Output of a DFT surrogate

We ran ML-hybrid DFT (HSE06) on Pd2SnP2F (Pc) and found that its estimated bandgap energy is 0.00 eV.
When Si0.88C0.07N0.05 glass (2.336 g/cc) is calculated with ML-DFT (r2SCAN) (remark: a learned potential made the glass), the static dielectric constant ε0 is 17.3.